ML-HSE06 predicts that Nb8P8Br7N8Cl49 [P21/c] has a predicted band gap of 3.04 eV.